{"formula": "ScSn2 on CdS(10-10)", "xc": "ML-r2SCAN with HSE06 band edges", "remark": "this method failed a lab check", "barrier height ΦBn [eV]": -0.13}
{"formula": "YMg7Mn3Ag2Pt6", "sg": "P3", "xc": "ML-DFT-r2SCAN", "bulk modulus K [GPa]": 103}
{"formula": "LaHfCu4Ge3Sb", "sg": "Pm", "xc": "ML-DFT-r2SCAN", "intrinsic resistivity at 300 K [μΩ cm]": 32.1}
{"formula": "TiAsSe", "sg": "Immm", "case": "(114)-oriented surface", "xc": "ML-r2SCAN+rVV10", "work function Φ [eV]": 5.13}
{"formula": "V3O7", "sg": "Pnma", "case": "(100)-oriented surface", "xc": "ML-DFT-r2SCAN", "ionization potential [eV]": 6.99}
{"formula": "CaScMgAl2Ge3O12(OH)", "sg": "P21/m", "case": "at 300 K", "xc": "ML-DFT-r2SCAN", "monoisotopic lattice thermal conductivity [W m⁻¹ K⁻¹]": 4.8}
{"formula": "PbGeO3/Ba0.5Sr0.5Ti0.25Ge0.75O3 heterostructure (substrate: Ba0.5Ca0.5ZrO3(001))", "xc": "an ML model of a dielectric-dependent hybrid+SOC", "remark": "this method failed a lab check", "conduction band offset (Ba0.5Sr0.5Ti0.25Ge0.75O3 relative to PbGeO3) [eV]": 1.60}
{"formula": "Mg12Se9SO2", "sg": "P3m1", "case": "Ag-on-O substitution (AgO)", "xc": "an ML model of the study of a defect (r2SCAN+rVV10, against HSE06's band edges)", "remark": "further charges may be stable", "defect formation energy at mid-gap under the most favorable growth conditions [eV]": 2.13}
{"formula": "non-crystalline Si-Hf-O (cation ratio Si:Hf = 61:39)", "xc": "ML-r2SCAN+rVV10", "remark": "a learned potential made the glass", "energy of formation [eV/atom]": -3.21}
{"formula": "Cs4AlCuSnBr10", "sg": "P-1", "xc": "ML-r2SCAN and r2SCAN+rVV10", "high-frequency dielectric constant ε∞": 3.48}
{"formula": "Th3ZrNi4Al4", "sg": "Pmc21", "xc": "ML-r2SCAN+rVV10", "shear modulus [GPa]": 46.4}
{"formula": "NbTcTe", "sg": "F-43m", "xc": "ML-DD-RSH-CAM with spin-orbit coupling", "estimated bandgap energy [eV]": 0.50}
{"formula": "SrLaAuO3", "sg": "R3", "xc": "ML-r2SCAN+U", "remark": "without LO-TO splitting", "highest Γ-point phonon frequency [cm⁻¹]": 600}
{"formula": "non-crystalline Se-Sb-S-Ge (20 at.% Sb, 8 at.% S and 6 at.% Ge, balance Se)", "xc": "ML-r2SCAN with HSE06's shift", "remark": "a learned potential made the glass; this method failed a lab check", "estimated Tauc gap energy ET [eV]": 1.37}
{"formula": "monolayer BiOI on Au(100)", "xc": "ML-r2SCAN+rVV10", "unrelaxed interfacial cleavage energy [J/m^2]": 0.48}
{"formula": "Ca4AgTe5", "sg": "P3m1", "xc": "ML-DFT-r2SCAN", "intrinsic resistivity at 300 K [μΩ cm]": 84}